Machine-learning estimates, not calculations

We ran ML-HSE06 on the Nb_{Si}–Co_{i} pair in 3C-SiC (F-43m) and found that its binding energy (positive if they attract) (between neutral defects) is 0.71 eV.